Learned estimates of DFT results for real and hypothetical materials:

Crystal & Symmetry & System & Theory & Remark & E$_{form}$ (E$_{F}$ at midgap) [eV] \\
\hline
Ag1 Se3 Te1 Tl1 & P2$_{1}$/m, No. 11 & Ag vacancy (V$_{\mathrm{Ag}}$), in the growth limit that most favours this defect & ML-r²SCAN+rVV10 with HSE06 band edges & further charges may be stable & 0.07 \\